At the ML-HSE06 level, Cu2CrSiS4 (I-42m) shows a predicted E_g (direct) of 1.9 eV.
According to ML-HSE06, Cs2BaPaSe4 (P2/m) has a predicted E_g (direct) of 2.3 eV.
At the ML-HSE06 level, Ba4RhO6 (R-3c) shows a predicted E_g (direct) of 1.5 eV.
According to ML-HSE06, LiMgCdAlO4 (Pc) has a predicted E_g (direct) of 4.3 eV.
According to ML-HSE06, BaCO2(OH) (P2_1/c) has a predicted E_g (direct) of 6.2 eV.
According to ML-r2SCAN+U, Ni5OF8 (Immm) has a predicted E_g (direct) of 3.8 eV.
According to ML-r²SCAN, hafnium pyrophosphate (Fddd) has a predicted E_g (direct) of 6.0 eV.
At the ML-HSE06 level, Sr2TaN3 (C2/c) shows a predicted E_g (direct) of 3.4 eV.
According to ML-r2SCAN+rVV10, Fr2TlInCl6 (P2_1/c) has a predicted E_g (direct) of 3.3 eV.
According to ML-r²SCAN, Na2Lu2CeS6 (C2/m) has a predicted E_g (direct) of 1.4 eV.
At the ML-r2SCAN+D4 level, CuSb15PdSe24 (R3c) shows a predicted E_g (direct) of 0.4 eV.
According to ML-HSE06, Zr4H10ONBr (P2_1/c) has a predicted E_g (direct) of 2.4 eV.
According to ML-r2SCAN+rVV10, Zr2PtSe6 (C2/m) has a predicted E_g (direct) of 0.5 eV.
At the ML-r2SCAN+U level, Fe2V(AsO4)3 (C2/c) shows a predicted E_g (direct) of 1.9 eV.
According to ML-r²SCAN, LiSrLuH6 (P3) has a predicted E_g (direct) of 3.9 eV.
At the ML-r2SCAN+U level, Co8InO4(PO4)3F4 (P1) shows a predicted E_g (direct) of 2.6 eV.
According to ML-r²SCAN, Mg2PaN3 (Immm) has a predicted E_g (direct) of 2.1 eV.
At the ML-HSE06 level, Ta2O3(TeO3)2 (P2_1/c) shows a predicted E_g (direct) of 4.6 eV.
At the ML-HSE06 level, sodium tetrafluoroferrate (C2/c) shows a predicted E_g (direct) of 5.0 eV.
At the ML-HSE06 level, KLaF9 (I4/m) shows a predicted E_g (direct) of 3.3 eV.
At the ML-r2SCAN+rVV10 level, CaTl2SnO6 (Amm2) shows a predicted E_g (direct) of 0.9 eV.
According to ML-r2SCAN+U, Eu2VTiO5 (R-3m) has a predicted E_g (direct) of 0.3 eV.
According to ML-HSE06, InRhCl6 (C2) has a predicted E_g (direct) of 3.6 eV.
At the ML-r2SCAN+U level, NaCoAsO4 (Pnma) shows a predicted E_g (direct) of 3.0 eV.
At the ML-HSE06 level, Pm4Sm2B4O15 (P2/m) (remark: 4f levels left out) shows a predicted E_g (direct) of 6.1 eV.
According to ML-HSE06, Ca3SnS4 (P2/c) has a predicted E_g (direct) of 2.6 eV.
According to ML-HSE06, Mg(SGeN)2 (C2/c) has a predicted E_g (direct) of 3.2 eV.
At the ML-HSE06 level, FrLaMnTlNiF12 (P-1) shows a predicted E_g (direct) of 3.4 eV.
At the ML-r2SCAN0 level, yttrium fluoride (Pm-3m) shows a predicted E_g (direct) of 9.5 eV.
According to ML-r2SCAN+U, YMnNpO6 (P-31c) has a predicted E_g (direct) of 1.4 eV.
According to ML-HSE06, Sr6ScTe4S6 (P-3) has a predicted E_g (direct) of 1.1 eV.
At the ML-r²SCAN level, lanthanum(III) tungstate (Pbcn) shows a predicted E_g (direct) of 5.2 eV.